the GaPSb (31.25% Sb)–AlGaAs (6.25% Al) heterointerface grown on GaAs(001) was studied in ML-HSE06 + SOC (remark: this method failed a lab check), where its valence band offset (GaP0.6875Sb0.3125 relative to Al0.0625Ga0.9375As) equals 0.21 eV. the Ge–AlGaAs (68.75% Al) heterointerface grown on Zn0.8125Cd0.1875S(110) was studied in ML-HSE06 + SOC (remark: this method failed a lab check), where its valence band offset (Ge relative to Al0.6875Ga0.3125As) equals 1.07 eV. Within ML-HSE06 + SOC, the Al–AlGaAs (12.5% Al) heterointerface grown on Si0.25Ge0.75(001) (remark: this method failed a lab check) is found to have a valence band offset (Al relative to Al0.125Ga0.875As) of -0.36 eV. Within ML-HSE06 + SOC, In0.5Ga0.5As/In0.0625Al0.625Ga0.3125As0.4375Sb0.5625 on GaAs(001) (remark: this method failed a lab check) is found to have a valence band offset (In0.5Ga0.5As relative to In0.0625Al0.625Ga0.3125As0.4375Sb0.5625) of -0.31 eV. Within ML-HSE06 + SOC, In0.125Al0.25Ga0.625N/Al0.8125Ga0.1875N on GaN(0001) (remark: this method failed a lab check) is found to have a valence band offset (In0.125Al0.25Ga0.625N relative to Al0.8125Ga0.1875N) of 0.43 eV. Within ML-HSE06 + SOC, the SiGe (65.625% Ge)–SiGe (21.875% Ge) heterointerface grown on Si0.59375Ge0.40625(001) (remark: this method failed a lab check) is found to have a valence band offset (Si0.34375Ge0.65625 relative to Si0.78125Ge0.21875) of 0.38 eV. the In0.5Al0.0625Ga0.4375As–InAs heterointerface grown on InP(110) was studied in ML-HSE06 + SOC (remark: this method failed a lab check), where its valence band offset (In0.5Al0.0625Ga0.4375As relative to InAs) equals -0.23 eV. Within ML-HSE06 + SOC, the GaAsP (37.5% P)–Hg0.375Zn0.5Mg0.125S heterointerface grown on Hg0.3125Mg0.6875S(001) (remark: this method failed a lab check) is found to have a valence band offset (GaAs0.625P0.375 relative to Hg0.375Zn0.5Mg0.125S) of 1.05 eV. the InGaAs (31.25% In)–In0.25Al0.125Ga0.625As heterointerface grown on In0.8125Al0.1875P(001) was studied in ML-HSE06 + SOC (remark: this method failed a lab check), where its valence band offset (In0.3125Ga0.6875As relative to In0.25Al0.125Ga0.625As) equals 0.06 eV. Within ML-HSE06 + SOC, AlAs0.875P0.125/Ge on Si0.90625Ge0.09375(001) (remark: this method failed a lab check) is found to have a valence band offset (AlAs0.875P0.125 relative to Ge) of -1.31 eV. Within ML-HSE06 + SOC, Al0.5Ga0.5As0.625P0.375/AlAs0.5625Sb0.4375 on Al0.125Ga0.875As(001) (remark: this method failed a lab check) is found to have a valence band offset (Al0.5Ga0.5As0.625P0.375 relative to AlAs0.5625Sb0.4375) of -0.59 eV. the In0.3125Ga0.6875As0.0625Sb0.9375–InAlAs (31.25% In) heterointerface grown on InP(001) was studied in ML-HSE06 + SOC (remark: this method failed a lab check), where its valence band offset (In0.3125Ga0.6875As0.0625Sb0.9375 relative to In0.3125Al0.6875As) equals 1.24 eV. Within ML-HSE06 + SOC, the AlGaAs (6.25% Al)–GaAs heterointerface grown on Zn0.875Cd0.125Se(001) (remark: this method failed a lab check) is found to have a valence band offset (Al0.0625Ga0.9375As relative to GaAs) of -0.04 eV. Within ML-HSE06 + SOC, In0.75Ga0.25As/ZnS0.75Se0.25 on AlAs0.5Sb0.5(001) (remark: this method failed a lab check) is found to have a valence band offset (In0.75Ga0.25As relative to ZnS0.75Se0.25) of 0.90 eV. Within ML-HSE06 + SOC, the In0.4375Al0.5Ga0.0625As–GaAsSb (68.75% Sb) heterointerface grown on InP(001) (remark: this method failed a lab check) is found to have a valence band offset (In0.4375Al0.5Ga0.0625As relative to GaAs0.3125Sb0.6875) of -0.85 eV. Within ML-HSE06 + SOC, In0.25Ga0.75As0.6875Sb0.3125/In0.9375Ga0.0625As on GaSb(001) (remark: this method failed a lab check) is found to have a valence band offset (In0.25Ga0.75As0.6875Sb0.3125 relative to In0.9375Ga0.0625As) of 0.37 eV. Within ML-HSE06 + SOC, Hg0.25Zn0.6875Cd0.0625S0.5Se0.5/In0.625Ga0.375As0.1875P0.8125 on AlAs0.5Sb0.5(110) (remark: this method failed a lab check) is found to have a valence band offset (Hg0.25Zn0.6875Cd0.0625S0.5Se0.5 relative to In0.625Ga0.375As0.1875P0.8125) of -0.50 eV. the Ge–Al0.125Ga0.875As0.25P0.75 heterointerface grown on Si0.3125Ge0.6875(001) was studied in ML-HSE06 + SOC (remark: this method failed a lab check), where its valence band offset (Ge relative to Al0.125Ga0.875As0.25P0.75) equals 0.93 eV. the AlP–In0.0625Al0.3125Ga0.625P heterointerface grown on GaAs0.6875P0.3125(001) was studied in ML-HSE06 + SOC (remark: this method failed a lab check), where its valence band offset (AlP relative to In0.0625Al0.3125Ga0.625P) equals -0.41 eV. the InGaAs (56.25% In)–InGaSb (18.75% In) heterointerface grown on In0.875Al0.125As(001) was studied in ML-HSE06 + SOC (remark: this method failed a lab check), where its valence band offset (In0.5625Ga0.4375As relative to In0.1875Ga0.8125Sb) equals -0.64 eV. Within ML-HSE06 + SOC, the SiGe (21.875% Ge)–Si0.8125Ge0.15625Sn0.03125 heterointerface grown on Ge(110) (remark: this method failed a lab check) is found to have a valence band offset (Si0.78125Ge0.21875 relative to Si0.8125Ge0.15625Sn0.03125) of -0.01 eV. Within ML-HSE06 + SOC, the MgZnO (25% Mg)–AlN heterointerface grown on ZnO(0001) (remark: this method failed a lab check) is found to have a valence band offset (Mg0.25Zn0.75O relative to AlN) of 0.25 eV. Within ML-HSE06 + SOC, GaAs0.25P0.75/In0.3125Al0.6875As0.625P0.375 on GaAs(001) (remark: this method failed a lab check) is found to have a valence band offset (GaAs0.25P0.75 relative to In0.3125Al0.6875As0.625P0.375) of 0.26 eV. Within ML-HSE06 + SOC, Cd0.1875Mg0.8125Se/In0.8125Al0.1875P on GaAs(001) (remark: this method failed a lab check) is found to have a valence band offset (Cd0.1875Mg0.8125Se relative to In0.8125Al0.1875P) of -0.98 eV.